Surrogate-model predictions

With estimated r2SCAN+rVV10, we obtain for Fm-3m RbI(110) on Fd-3m C(110) a work of separation of 0.36 J/m². With estimated r2SCAN+rVV10, we obtain for P63/mmc NiSb(10-11) on Fm-3m YSb(100) a work of separation of 1.58 J/m². Calculations on Fm-3m Ir(110) on Cmcm ZrTe5(010) with estimated r2SCAN+rVV10 yield a work of separation of 2.05 J/m². Calculations on Pm-3m HoTl(100) on Cmcm LaRh(001) with estimated r2SCAN+rVV10 yield a work of separation of 2.43 J/m². With estimated r2SCAN+rVV10, we obtain for NbAu2(10-11) [P6/mmm] on BaI2(100) [Pnma] (remark: this method failed a lab check: work of separation) a work of separation of 0.78 J/m². Calculations on PtSn2(111) [Fm-3m] on BaSnO3(100) [Pm-3m] with estimated r2SCAN+rVV10 (remark: this method failed a lab check: work of separation) yield a work of separation of 1.14 J/m². Calculations on the Ni(111)/NiSi(111) (MnP type) interface with estimated r2SCAN+rVV10 (remark: this method has passed no lab check, and failed one on pairs that react) yield a work of separation of 4.09 J/m². Calculations on CuAl2(110) [I4/mcm] on Si2N2O(010) [Cmc2_1] with estimated r2SCAN+rVV10 (remark: this method failed a lab check: work of separation) yield a work of separation of 2.43 J/m². With estimated r2SCAN+rVV10, we obtain for R-3m Ti5Al2C3(0001) on P6/mmm YGa2(10-11) a work of separation of 3.13 J/m². Calculations on Pm-3m CoAl(110) on R-3m RbLuO2(10-14) with estimated r2SCAN+rVV10 (remark: this method failed a lab check: work of separation) yield a work of separation of 0.57 J/m². Calculations on P4/nmm TmOI(001) on F-43m CuCl(110) with estimated r2SCAN+rVV10 yield a work of separation of 0.22 J/m². Calculations on TaB(010) [Cmcm] on HfN(100) [Fm-3m] with estimated r2SCAN+rVV10 yield a work of separation of 6.06 J/m².